PdFe4Al3 in P4/mmm by ML-DFT (r2SCAN) → interband ε2 (1.5 eV) 23.4
Ga$_{3}$Ir$_{2}$Sr$_{2}$Zn in P-4m2, #115 by ML-DFT (r2SCAN) → interband ε2 (1.5 eV) 18.7
Sr2Ir4Sb3As in P-4m2 by ML-DFT (r2SCAN) → interband ε2 (1.5 eV) 20.0
Al$_{7}$Au$_{3}$Ba$_{2}$Mg$_{3}$Ru in P6$_{3}$/mmc, #194 by ML-DFT (r2SCAN) → interband ε2 (1.5 eV) 22.9
Ba$_{2}$Co$_{3}$CrGa$_{4}$ in P-4m2, #115 by ML-DFT (r2SCAN) → interband ε2 (1.5 eV) 23.3
Fe$_{7}$Nb$_{3}$Ru in Cmcm, #63 by ML-DFT (r2SCAN) → interband ε2 (1.5 eV) 36.5
IrSb$_{3}$U in I4mm, #107 by ML-DFT (r2SCAN) → interband ε2 (1.5 eV) 25.9
LuNbSiGeB5 in Cmc21 by ML-DFT (r2SCAN) → interband ε2 (1.5 eV) 21.6
MnAl6Co6Ir14 in Fm-3m by ML-DFT (r2SCAN) → interband ε2 (1.5 eV) 25.5
AlIr$_{2}$Pt$_{6}$ in C2/m, #12 by ML-DFT (r2SCAN) → interband ε2 (1.5 eV) 40.1
Al$_{3}$Sc$_{2}$Zn$_{4}$ in Fmmm, #69 by ML-DFT (r2SCAN) → interband ε2 (1.5 eV) 33.3
EuNaS$_{2}$ in P-3m1, #164 by ML-r2SCAN+rVV10 → interband ε2 (1.5 eV) 1.89
AlEu$_{2}$Pd$_{9}$Y$_{4}$ in R3m, #160 by ML-DFT (r2SCAN) → interband ε2 (1.5 eV) 20.1
PdPt$_{2}$Zr$_{3}$ in P4/mmm, #123 by ML-DFT (r2SCAN) → interband ε2 (1.5 eV) 19.2
Cu2Au5Rh in I4/mmm by ML-DFT (r2SCAN) → interband ε2 (1.5 eV) 25.4
Hf$_{3}$RhSi$_{2}$Zn$_{3}$ in P-62m, #189 by ML-DFT (r2SCAN) → interband ε2 (1.5 eV) 21.4